Ti2Y2BC3 (P63/mmc), (10-10) surface / ML-DFT (r2SCAN) / vacuum work function: 3.00 eV
CuTe (001) on top of Al₅C₃N (0001) / ML-r2SCAN+rVV10 with HSE06 band edges (remark: this method failed a lab check) / n-SBH: 1.83 eV
TiHf₁₃C₇ (P3), (10-11) surface plane / ML-DFT (r2SCAN) / surface energy: 2.34 J m⁻²
La₃BiO₆ (R-3) / ML-DFT (r2SCAN) / electron effective mass m*: 2.9 m_e
LaCu₂GaGe (P4/nmm) / ML-DFT (r2SCAN) / B0: 99 GPa
SrMg₂O₃ (Immm) / ML-hybrid DFT (HSE06) / predicted bandgap: 4.96 eV
Li3Y2AcSe6 (C2/m) / ML-DFT (r2SCAN) / hole effective mass: 0.86 m_e
Zn₂MnTe₃ (Cmc2₁) / ML-DFT (r2SCAN) / B0: 46.4 GPa